Surrogate-model predictions

## Pm-3m AuZn(100) on Pa-3 PdAs2(100)
ML-predicted r2SCAN+rVV10 results
work of separation W_sep: 2.21 J/m^2

## Pbam Ti9Se2(010)/Pm-3n V3Si(100)
ML-predicted r2SCAN+rVV10 results
work of separation W_sep: 3.18 J/m^2

## R-3m RbLuS2(10-11)/P4/nmm SmSF(001)
ML-predicted r2SCAN+rVV10 results
work of separation W_sep: 0.35 J/m^2

## P4/mbm Hf3Si2(110)/R-3 CaMgC2O6(10-14)
ML-predicted r2SCAN+rVV10 results
remark: this method failed a lab check: work of separation
work of separation W_sep: 1.19 J/m^2

## I4/mcm Zr2Si(001) on P6/mmm TiB2(10-12)
ML-predicted r2SCAN+rVV10 results
work of separation W_sep: 4.4 J/m^2

## Pbam Ca2SnO4(101)/P213 RuSi(110)
ML-predicted r2SCAN+rVV10 results
work of separation W_sep: 1.72 J/m^2

## Pnma Ru2Si(001)/R-3m CsICl2(01-12)
ML-predicted r2SCAN+rVV10 results
remark: this method failed a lab check: work of separation
work of separation W_sep: 1.5 J/m^2

## P63/mmc Mg(0001)/Fm-3m ScB12(100)
ML-predicted r2SCAN+rVV10 results
work of separation W_sep: 2.47 J/m^2

## I4/mcm CuAl2(110)/P-3m1 MgO2H2(0001)
ML-predicted r2SCAN+rVV10 results
remark: this method failed a lab check: work of separation
work of separation W_sep: 0.77 J/m^2

## Fm-3m CrN(100)/F-43m CuI(100)
ML-predicted r2SCAN+rVV10 results
work of separation W_sep: 0.89 J/m^2

## P21/m HfTe3(001)/Pm-3m TaIr3(100)
ML-predicted r2SCAN+rVV10 results
work of separation W_sep: 2.21 J/m^2

## Mo(110)–MoO3(100) (molybdite type) interface
ML-predicted r2SCAN+rVV10 results
remark: this method failed a lab check: a work of adhesion's change between two substrates
work of separation W_sep: 2.45 J/m^2

## P42/mnm MgSb2O6(100)/P42/mnm NiF2(100)
ML-predicted r2SCAN+rVV10 results
work of separation W_sep: 2.45 J/m^2

## R-3m CsICl2(01-12)/P-62m SrAs(10-10)
ML-predicted r2SCAN+rVV10 results
work of separation W_sep: 1.38 J/m^2

## I4/m Nb5Te4(110) on I4/mcm Ba3SiO5(001)
ML-predicted r2SCAN+rVV10 results
remark: this method failed a lab check: work of separation
work of separation W_sep: 0.95 J/m^2

## Sr(111)–C(111) (diamond structure) interface
ML-predicted r2SCAN+rVV10 results
remark: this method failed its lab check
work of separation W_sep: 1.36 J/m^2

## Re(0001)–CaTiO3(100) (orthorhombic perovskite type) interface
ML-predicted r2SCAN+rVV10 results
remark: this method failed a lab check: a work of adhesion's change between two substrates
work of separation W_sep: 1.49 J/m^2

## Im-3m Na(110)/Fd-3m PrMg2(100)
ML-predicted r2SCAN+rVV10 results
work of separation W_sep: 0.86 J/m^2

## TiN(001)–MoC(10−11) (tungsten carbide type) interface
ML-predicted r2SCAN+rVV10 results
remark: this method has passed no lab check, and failed one on pairs that react
work of separation W_sep: 2.37 J/m^2

## I4/mmm TiGa3(101) on Fm-3m SrF2(110)
ML-predicted r2SCAN+rVV10 results
remark: this method failed a lab check: work of separation
work of separation W_sep: 0.38 J/m^2

## P4/mbm Hf3Ge2(110) on C2/c LiTa3O8(110)
ML-predicted r2SCAN+rVV10 results
remark: this method failed a lab check: work of separation
work of separation W_sep: 1.78 J/m^2

## I41/amd YSi2(101)/Pnma PtSi(100)
ML-predicted r2SCAN+rVV10 results
work of separation W_sep: 2.53 J/m^2

## Fm-3m TaN(100)/I-4 Ni3P(100)
ML-predicted r2SCAN+rVV10 results
work of separation W_sep: 3.32 J/m^2

## Al(111)–RuO2(110) (rutile type) interface
ML-predicted r2SCAN+rVV10 results
remark: this method has passed no lab check, and failed one on pairs that react
work of separation W_sep: 3.48 J/m^2

## P6/mmm LaCu2(10-11) on Pm-3m CsPbCl3(110)
ML-predicted r2SCAN+rVV10 results
remark: this method failed a lab check: work of separation
work of separation W_sep: 0.91 J/m^2

## P42/nmc Nb4O5(100) on Fm-3m Pt(111)
ML-predicted r2SCAN+rVV10 results
work of separation W_sep: 4.63 J/m^2

## P6/mmm TaB2(10-12)/P3121 BaZnO2(10-12)
ML-predicted r2SCAN+rVV10 results
remark: this method failed a lab check: work of separation
work of separation W_sep: 2.5 J/m^2

## Pm-3m FeRh(110)/P-3m1 TiSe2(0001)
ML-predicted r2SCAN+rVV10 results
work of separation W_sep: 1.54 J/m^2

## I41/amd Sn(101)/Fddd BaAu2P4(011)
ML-predicted r2SCAN+rVV10 results
remark: this method failed a lab check: work of separation
work of separation W_sep: 1.01 J/m^2

## Sr(001)–NaF(001) (rock salt type) interface
ML-predicted r2SCAN+rVV10 results
remark: this method failed a lab check: a work of adhesion's change between two substrates
work of separation W_sep: 0.26 J/m^2

## Cmcm ScGe(010)/C2/m HgCdO2(11-1)
ML-predicted r2SCAN+rVV10 results
remark: this method failed a lab check: work of separation
work of separation W_sep: 2.61 J/m^2

## Pm-3n V3Sb(100)/Fm-3m Pt(100)
ML-predicted r2SCAN+rVV10 results
work of separation W_sep: 5.29 J/m^2